{"compound": "GeTbZn", "space_group": "Cmcm, no. 63", "method": "ML-r²SCAN", "plasma frequency ω_p [eV]": 3.97}